Ga$_{2}$CaAs$_{2}$O$_{7}$ [R32, no. 155], (10-14) surface / ML-r2SCAN / surface energy: 0.8 J/m2
amorphous Sn50Sb34Zn16 oxide / ML-r2SCAN (remark: a learned potential made the glass) / static dielectric constant: 14
ScCu$_{2}$KTe$_{2}$S$_{6}$ [P-3, no. 147] / ML-HSE06 / static dielectric constant: 12
(Be,Sn)O$_{x}$-inserted amorphous SiO$_{2}$/HfO$_{2}$ at a cation dose of 3.6×10¹⁴ cm⁻² (50% Be, 50% Sn) / ML-r2SCAN (remark: a learned potential made the glass; this method failed a lab check; the HfO2 is largely crystalline) / threshold shift: 0.02 V
ThGeSn [P4/nmm, no. 129], neutral vacancy on the Sn sublattice, tin chemical potential at its upper limit / ML-r2SCAN / formation energy: 1.4 eV
Cd$_{2}$SeTe (110) with a PtTe overlayer / ML-r2SCAN / interface energy: 0.5 J/m²
Y$_{4}$HgTe$_{3}$ [Pmn2$_{1}$, no. 31] / ML-r²SCAN+rVV10 / bulk modulus: 62 GPa
GaBeCuSe$_{3}$ [Cm, no. 8], substitutional vanadium on the Cu site / ML-DD-RSH-CAM (remark: further charges may be stable) / transition level above valence band (+1/0): 2.1 eV
InO [Pnnm] / ML-r²SCANh / electronic permittivity: 5.4
B2SeS2 [P-4m2], N on S's site / ML-DD-RSH-CAM (remark: further charges may be stable) / transition level above valence band (0/-1): 0.4 eV
AlNaSiO$_{4}$ [P6$_{3}$, no. 173] / ML-r2SCAN / static dielectric constant: 5.5
Hf$_{6}$C$_{5}$As$_{2}$ [R-3m, no. 166] / ML-r²SCAN+rVV10 / predicted band gap: 0.0 eV